Estimates from a network trained on simulations for known or invented materials (not first-principles results):

Q: What does an ML model of a dielectric-dependent hybrid + spin-orbit coupling give for the interface of LaScO₃ with CaTiO₃, (001) orientation, at the in-plane lattice constant of PbHfO₃ (remark: this method failed a lab check)?
A: The hole barrier from LaScO₃ into CaTiO₃ is -0.27 eV.

Q: What does an ML model of a dielectric-dependent hybrid + spin-orbit coupling give for LaScO3/KNb0.5Sb0.5O3 on LaGa0.5Sc0.5O3(001) (remark: this method failed a lab check)?
A: The hole barrier from LaScO₃ into KNb₀.₅Sb₀.₅O₃ is 0.35 eV.

Q: What does an ML model of a dielectric-dependent hybrid + spin-orbit coupling give for the interface of SrTiO₃ with PbHfₓTi₁₋ₓO₃ (x = 0.25), (001) orientation, at the in-plane lattice constant of SrTiO₃ (remark: this method failed a lab check)?
A: The hole barrier from SrTiO₃ into PbHf₀.₂₅Ti₀.₇₅O₃ is -0.86 eV.

Task: estimate the ML model of a dielectric-dependent hybrid + spin-orbit coupling result for the interface of AgTaO₃ with PbZrO₃, (001) orientation, at the in-plane lattice constant of KTaO₃ (remark: this method failed a lab check).
Answer: hole barrier from AgTaO₃ into PbZrO₃ -0.25 eV

Q: What does an ML model of a dielectric-dependent hybrid + spin-orbit coupling give for the interface of YₓBi₁₋ₓInO₃ (x = 0.5) with BaTiO₃, (001) orientation, at the in-plane lattice constant of KNb₀.₂₅Sb₀.₇₅O₃ (remark: this method failed a lab check)?
A: The hole barrier from Y₀.₅Bi₀.₅InO₃ into BaTiO₃ is 0.71 eV.

Q: What does an ML model of a dielectric-dependent hybrid + spin-orbit coupling give for the junction between BiAlxSc1−xO3 (x = 0.25) and CaSnO3, strained to GdScO3 (001) (remark: this method failed a lab check)?
A: The hole barrier from BiAl₀.₂₅Sc₀.₇₅O₃ into CaSnO₃ is 1.64 eV.

Q: What does an ML model of a dielectric-dependent hybrid + spin-orbit coupling give for the interface of β-AlₓIn₁₋ₓGaO₃ (x = 0.5) with β-(AlₓGa₁₋ₓ)₂O₃ (x = 0.625), (001) orientation, at the in-plane lattice constant of β-Al₀.₅Ga₁.₅O₃ (remark: this method failed a lab check)?
A: The hole barrier from β-Al₀.₅In₀.₅GaO₃ into β-Al₁.₂₅Ga₀.₇₅O₃ is 0.51 eV.

Task: estimate the ML model of a dielectric-dependent hybrid + spin-orbit coupling result for BaTiO3/Sr0.5Pb0.5Zr0.75Sn0.25O3 on PbSnO3(001) (remark: this method failed a lab check).
Answer: hole barrier from BaTiO₃ into Sr₀.₅Pb₀.₅Zr₀.₇₅Sn₀.₂₅O₃ -0.42 eV

Q: What does an ML model of a dielectric-dependent hybrid + spin-orbit coupling give for SrHf0.75Sn0.25O3/PbHfO3 on GaScO3(001) (remark: this method failed a lab check)?
A: The hole barrier from SrHf₀.₇₅Sn₀.₂₅O₃ into PbHfO₃ is -1.35 eV.

Q: What does an ML model of a dielectric-dependent hybrid + spin-orbit coupling give for the interface of SrZrₓSn₁₋ₓO₃ (x = 0.75) with BaZrO₃, (001) orientation, at the in-plane lattice constant of BaTiO₃ (remark: this method failed a lab check)?
A: The hole barrier from SrZr₀.₇₅Sn₀.₂₅O₃ into BaZrO₃ is -0.19 eV.

Task: estimate the ML model of a dielectric-dependent hybrid + spin-orbit coupling result for the interface of LaScO₃ with BaₓSr₁₋ₓHfO₃ (x = 0.5), (001) orientation, at the in-plane lattice constant of SrZrO₃ (remark: this method failed a lab check).
Answer: hole barrier from LaScO₃ into Ba₀.₅Sr₀.₅HfO₃ 0.49 eV

Task: estimate the ML model of a dielectric-dependent hybrid + spin-orbit coupling result for the interface of NaTaO₃ with LaAlₓIn₁₋ₓO₃ (x = 0.75), (001) orientation, at the in-plane lattice constant of SrTiO₃ (remark: this method failed a lab check).
Answer: hole barrier from NaTaO₃ into LaAl₀.₇₅In₀.₂₅O₃ -0.21 eV

Q: What does an ML model of a dielectric-dependent hybrid + spin-orbit coupling give for the interface of La₀.₅Y₀.₅Al₀.₂₅Sc₀.₇₅O₃ with PbTiO₃, (001) orientation, at the in-plane lattice constant of PrScO₃ (remark: this method failed a lab check)?
A: The hole barrier from La₀.₅Y₀.₅Al₀.₂₅Sc₀.₇₅O₃ into PbTiO₃ is -1.16 eV.

Task: estimate the ML model of a dielectric-dependent hybrid + spin-orbit coupling result for LaGa0.25Sc0.75O3/YInO3 on PbSn0.5Ti0.5O3(001) (remark: this method failed a lab check).
Answer: hole barrier from LaGa₀.₂₅Sc₀.₇₅O₃ into YInO₃ -0.13 eV

Task: estimate the ML model of a dielectric-dependent hybrid + spin-orbit coupling result for the interface of PbZrₓSn₁₋ₓO₃ (x = 0.25) with LaAlₓGa₁₋ₓO₃ (x = 0.5), (001) orientation, at the in-plane lattice constant of SrSnO₃ (remark: this method failed a lab check).
Answer: hole barrier from PbZr₀.₂₅Sn₀.₇₅O₃ into LaAl₀.₅Ga₀.₅O₃ 0.54 eV

Task: estimate the ML model of a dielectric-dependent hybrid + spin-orbit coupling result for the interface of β-(AlₓGa₁₋ₓ)₂O₃ (x = 0.625) with β-AlₓIn₁₋ₓGaO₃ (x = 0.75), (001) orientation, at the in-plane lattice constant of β-Al₁.₅In₀.₂₅Ga₀.₂₅O₃ (remark: this method failed a lab check).
Answer: hole barrier from β-Al₁.₂₅Ga₀.₇₅O₃ into β-Al₀.₇₅In₀.₂₅GaO₃ -0.21 eV

Q: What does an ML model of a dielectric-dependent hybrid + spin-orbit coupling give for the interface of SrSnₓGe₁₋ₓO₃ (x = 0.75) with AgTaO₃, (001) orientation, at the in-plane lattice constant of LaAl₀.₇₅Ga₀.₂₅O₃ (remark: this method failed a lab check)?
A: The hole barrier from SrSn₀.₇₅Ge₀.₂₅O₃ into AgTaO₃ is -1.25 eV.

Task: estimate the ML model of a dielectric-dependent hybrid + spin-orbit coupling result for BaSn0.25Ti0.75O3/Ba0.5Sr0.5TiO3 on KTa0.5Nb0.5O3(001) (remark: this method failed a lab check).
Answer: hole barrier from BaSn₀.₂₅Ti₀.₇₅O₃ into Ba₀.₅Sr₀.₅TiO₃ -0.33 eV

Task: estimate the ML model of a dielectric-dependent hybrid + spin-orbit coupling result for AgTaO3/BaTi0.75Ge0.25O3 on NdScO3(001) (remark: this method failed a lab check).
Answer: hole barrier from AgTaO₃ into BaTi₀.₇₅Ge₀.₂₅O₃ 0.38 eV

Task: estimate the ML model of a dielectric-dependent hybrid + spin-orbit coupling result for the interface of β-Al₀.₇₅In₀.₅Ga₀.₇₅O₃ with β-(AlₓIn₁₋ₓ)₂O₃ (x = 0.75), (001) orientation, at the in-plane lattice constant of β-Al₀.₇₅Ga₁.₂₅O₃ (remark: this method failed a lab check).
Answer: hole barrier from β-Al₀.₇₅In₀.₅Ga₀.₇₅O₃ into β-Al₁.₅In₀.₅O₃ 0.38 eV

Q: What does an ML model of a dielectric-dependent hybrid + spin-orbit coupling give for the interface of BaTiO₃ with LaScO₃, (001) orientation, at the in-plane lattice constant of SrZr₀.₇₅Sn₀.₂₅O₃ (remark: this method failed a lab check)?
A: The hole barrier from BaTiO₃ into LaScO₃ is 0.39 eV.

Q: What does an ML model of a dielectric-dependent hybrid + spin-orbit coupling give for the interface of β-(AlₓGa₁₋ₓ)₂O₃ (x = 0.75) with β-Ga₂O₃, (−201) orientation, at the in-plane lattice constant of β-AlGaO₃ (remark: this method failed a lab check)?
A: The hole barrier from β-Al₁.₅Ga₀.₅O₃ into β-Ga₂O₃ is -0.41 eV.

Task: estimate the ML model of a dielectric-dependent hybrid + spin-orbit coupling result for the interface of BiGaO₃ with SrSnO₃, (001) orientation, at the in-plane lattice constant of Sr₀.₅Pb₀.₅Zr₀.₂₅Ti₀.₇₅O₃ (remark: this method failed a lab check).
Answer: hole barrier from BiGaO₃ into SrSnO₃ 1.59 eV

Task: estimate the ML model of a dielectric-dependent hybrid + spin-orbit coupling result for the interface of La₀.₅Bi₀.₅Ga₀.₇₅Sc₀.₂₅O₃ with KNbₓSb₁₋ₓO₃ (x = 0.5), (001) orientation, at the in-plane lattice constant of NaSbO₃ (remark: this method failed a lab check).
Answer: hole barrier from La₀.₅Bi₀.₅Ga₀.₇₅Sc₀.₂₅O₃ into KNb₀.₅Sb₀.₅O₃ 1.38 eV

Task: estimate the ML model of a dielectric-dependent hybrid + spin-orbit coupling result for the junction between NaSbO3 and BiAlxSc1−xO3 (x = 0.25), strained to PbHf0.75Ti0.25O3 (001) (remark: this method failed a lab check).
Answer: hole barrier from NaSbO₃ into BiAl₀.₂₅Sc₀.₇₅O₃ -1.17 eV

Task: estimate the ML model of a dielectric-dependent hybrid + spin-orbit coupling result for the interface of KNbO₃ with K₀.₅Na₀.₅Ta₀.₇₅Nb₀.₂₅O₃, (001) orientation, at the in-plane lattice constant of SrSnO₃ (remark: this method failed a lab check).
Answer: hole barrier from KNbO₃ into K₀.₅Na₀.₅Ta₀.₇₅Nb₀.₂₅O₃ 0.15 eV

Q: What does an ML model of a dielectric-dependent hybrid + spin-orbit coupling give for β-AlIn0.25Ga0.75O3/β-Al1.25In0.5Ga0.25O3 on β-Al0.5In0.25Ga1.25O3(010) (remark: this method failed a lab check)?
A: The hole barrier from β-AlIn₀.₂₅Ga₀.₇₅O₃ into β-Al₁.₂₅In₀.₅Ga₀.₂₅O₃ is 0.07 eV.

Task: estimate the ML model of a dielectric-dependent hybrid + spin-orbit coupling result for SrGeO3/CaZrO3 on SrZr0.25Ti0.75O3(001) (remark: this method failed a lab check).
Answer: hole barrier from SrGeO₃ into CaZrO₃ 0.42 eV

Q: What does an ML model of a dielectric-dependent hybrid + spin-orbit coupling give for PbTiO3/KTa0.25Sb0.75O3 on LaScO3(001) (remark: this method failed a lab check)?
A: The hole barrier from PbTiO₃ into KTa₀.₂₅Sb₀.₇₅O₃ is 1.39 eV.

Q: What does an ML model of a dielectric-dependent hybrid + spin-orbit coupling give for the interface of NaNbO₃ with SrTiO₃, (001) orientation, at the in-plane lattice constant of Ba₀.₅Sr₀.₅Sn₀.₂₅Ti₀.₇₅O₃ (remark: this method failed a lab check)?
A: The hole barrier from NaNbO₃ into SrTiO₃ is -0.22 eV.

Task: estimate the ML model of a dielectric-dependent hybrid + spin-orbit coupling result for the interface of CaZrₓTi₁₋ₓO₃ (x = 0.75) with PbGeO₃, (001) orientation, at the in-plane lattice constant of SrHfO₃ (remark: this method failed a lab check).
Answer: hole barrier from CaZr₀.₇₅Ti₀.₂₅O₃ into PbGeO₃ -1.08 eV

Task: estimate the ML model of a dielectric-dependent hybrid + spin-orbit coupling result for SrZr0.25Ge0.75O3/KTaO3 on SrSnO3(001) (remark: this method failed a lab check).
Answer: hole barrier from SrZr₀.₂₅Ge₀.₇₅O₃ into KTaO₃ 0.19 eV